Estimated by a model fitted to DFT

α-quartz GeO2, Cu interstitial migration, neutral charge state | ML-HSE06 hybrid DFT | migration barrier: 0.25 eV
theta-Al2O3, substitutional Zn on the Al site complexed with substitutional Mg on the Al site | ML-predicted HSE06 hybrid DFT | Eb for EF at midgap (isolated defects minus complex): -0.53 eV